Machine-learning estimates, not calculations

Crystal & Space group & System & Functional & Hopping barrier for long-range diffusion [eV] \\
\hline
Si & Fd-3m & interstitial yttrium diffusion, diamond-cubic, charge +1 & ML-estimated r2SCAN & 1.54 \\